Surrogate-model predictions

formula & symmetry & system & theory & remark & result \\
\hline
zinc-blende GaAs & - & $\mathrm{Te_{As}}$-$\mathrm{Ni_{i}}$ & ML-estimated hybrid DFT (HSE06) & - & pairing energy (E$_F$ = E$_v$ + E$_g$/2, isolated defects minus complex) 0.05 eV \\
zinc-blende GaP & - & $\mathrm{Ta_{Ga}}$-$\mathrm{Cr_{i}}$ & ML-estimated hybrid DFT (HSE06) & shallow levels aren't counted & transition level ε(+2/+3) measured from the VBM 0.15 eV \\
HfSiO4 & I41/amd & Zn migration by the interstitial mechanism, zircon-type, charge +1 & surrogate DFT (r2SCAN) & - & migration barrier 0.17 eV \\
wurtzite ZnO & P63mc & Al on Zn's site next to interstitial Ni & ML-predicted hybrid DFT (HSE06) & - & pairing energy (n-type limit, E$_F$ = E$_c$, isolated defects minus complex) -0.07 eV \\
alpha-quartz SiO2 & P3221 & Al on Si's site next to interstitial H & surrogate hybrid DFT (HSE06) & - & pairing energy (($\mathrm{Al_{Si}}$–$\mathrm{H_{i}}$)$^{-2}$ from $\mathrm{Al_{Si}}^{-1}$ + $\mathrm{H_{i}}^{-1}$, isolated defects minus complex) -0.9 eV \\
wurtzite AlN & - & $\mathrm{Cd_{Al}}$-$\mathrm{S_{N}}$ & ML-hybrid DFT (HSE06) & - & pairing energy (($\mathrm{Cd_{Al}}$–$\mathrm{S_{N}}$)$^{0}$ from $\mathrm{Cd_{Al}}^{-1}$ + $\mathrm{S_{N}}^{+1}$, isolated defects minus complex) 0.77 eV \\
CaF2 & Fm-3m & O on F's site next to a vacancy of F & surrogate hybrid DFT (HSE06) & - & pairing energy (($\mathrm{O_{F}}$–$\mathrm{Vac_{F}}$)$^{+3}$ from $\mathrm{O_{F}}^{+2}$ + $\mathrm{Vac_{F}}^{+1}$, isolated defects minus complex) -0.75 eV \\
zinc-blende InP & F-43m & B on In's site next to Ta on In's site & ML-predicted hybrid DFT (HSE06) & shallow levels aren't counted & transition level ε(0/+1) measured down from the CBM 0.17 eV \\
HfO2 & Pca21 & Cu on Hf's site next to Y on Hf's site & estimated hybrid DFT (HSE06) & - & pairing energy (($\mathrm{Cu_{Hf}}$–$\mathrm{Y_{Hf}}$)$^{+1}$ from $\mathrm{Cu_{Hf}}^{+1}$ + $\mathrm{Y_{Hf}}^{0}$, isolated defects minus complex) 0.96 eV \\
sapphire (Al$_2$O$_3$) & - & $\mathrm{O_{Al}}$-$\mathrm{K_{i}}$ & ML-hybrid DFT (HSE06) & - & pairing energy (($\mathrm{O_{Al}}$–$\mathrm{K_{i}}$)$^{0}$ from $\mathrm{O_{Al}}^{-1}$ + $\mathrm{K_{i}}^{+1}$, isolated defects minus complex) 1.88 eV \\
cassiterite (SnO$_2$) & - & $\mathrm{Fe_{Sn}}$-$\mathrm{Zn_{Sn}}$ & ML-predicted hybrid DFT (HSE06) & shallow levels aren't counted & transition level ε(-1/0) measured from the VBM 1.2 eV \\
rutile (TiO$_2$) & - & $\mathrm{Re_{Ti}}$-$\mathrm{H_{i}}$ & surrogate hybrid DFT (HSE06) & - & pairing energy (Fermi level at the host's own trapped hole's level, isolated defects minus complex) 0.04 eV \\
bixbyite In2O3 & Ia-3 & Ag on In's site next to interstitial Be & ML-hybrid DFT (HSE06) & - & pairing energy (($\mathrm{Ag_{In}}$–$\mathrm{Be_{i}}$)$^{+1}$ from $\mathrm{Ag_{In}}^{-1}$ + $\mathrm{Be_{i}}^{+2}$, isolated defects minus complex) 1.58 eV \\
Ga2O3 & C2/m & Pd migration by the interstitial mechanism, β-phase, charge 0 & ML-estimated DFT (r2SCAN) & - & migration barrier 0.34 eV \\
ceria (CeO$_2$) & No. 225 & $\mathrm{Sn_{Ce}}$-$\mathrm{Vac_{Ce}}$ & estimated hybrid DFT (HSE06) & shallow levels aren't counted & transition level ε(-4/-2) measured from the VBM 1.6 eV \\
α-SnO & - & $\mathrm{Zr_{Sn}}$-$\mathrm{N_{i}}$ & estimated hybrid DFT (HSE06) & - & pairing energy (($\mathrm{Zr_{Sn}}$–$\mathrm{N_{i}}$)$^{-1}$ from $\mathrm{Zr_{Sn}}^{0}$ + $\mathrm{N_{i}}^{-1}$, isolated defects minus complex) 0.41 eV \\
A-La$_2$O$_3$ & - & $\mathrm{Ge_{La}}$-$\mathrm{Na_{i}}$ & ML-estimated hybrid DFT (HSE06) & - & pairing energy (neutral defects, isolated defects minus complex) 2.93 eV \\
diamond cubic Si & - & $\mathrm{Ag_{Si}}$-$\mathrm{Lu_{Si}}$ & ML-estimated hybrid DFT (HSE06) & - & pairing energy (n-type limit, E$_F$ = E$_c$, isolated defects minus complex) 0.92 eV \\
4H-SiC & P63mc & Sn on C's site next to interstitial Ni & surrogate hybrid DFT (HSE06) & - & pairing energy (neutral defects, isolated defects minus complex) 0.41 eV \\
monoclinic ZrO2 & P21/c & Lu on Zr's site next to a vacancy of Zr & estimated hybrid DFT (HSE06) & - & pairing energy (Fermi level at the host's own trapped hole's level, isolated defects minus complex) -0.17 eV \\
HfZrO$_4$ & No. 7 & $\mathrm{S_{O}}$-$\mathrm{Ti_{Hf}}$, modeled as an ordered alloy & ML-predicted hybrid DFT (HSE06) & - & pairing energy (($\mathrm{S_{O}}$–$\mathrm{Ti_{Hf}}$)$^{-2}$ from $\mathrm{S_{O}}^{0}$ + $\mathrm{Ti_{Hf}}^{-2}$, isolated defects minus complex) 0.66 eV \\
hexagonal BN & - & $\mathrm{Nb_{B}}$-$\mathrm{Be_{i}}$ & ML-estimated hybrid DFT (HSE06) & shallow levels aren't counted & transition level ε(0/+1) measured from the VBM 3.35 eV \\
rhombohedral perovskite LaAlO$_3$ & - & $\mathrm{Ni_{Al}}$-$\mathrm{F_{i}}$ & estimated hybrid DFT (HSE06) & shallow levels aren't counted & transition level ε(-2/-1) measured from the VBM 1.84 eV \\
2H-WS$_2$ & - & $\mathrm{Ga_{W}}$-$\mathrm{O_{S}}$ & ML-hybrid DFT (HSE06) & shallow levels aren't counted & transition level ε(-2/-1) measured from the VBM 0.59 eV \\